Surrogate-model predictions

Within ML-estimated HSE, a complex of the copper interstitial and the vanadium interstitial in gallium arsenide (GaAs) (remark: shallow levels aren't counted) is found to have a trap level Et − Ev (3+/2+) of 0.06 eV.
The 1NN complex of interstitial N with substitutional Se on the O site in B4 ZnO was studied in ML-HSE06 (remark: shallow levels aren't counted), where its transition level above valence band (0/-1) equals 1.86 eV.